Ag1 Ir1 Sc2 (space group Cmc21, #36) by ML-r2SCAN => elastic constant (C13) 88 GPa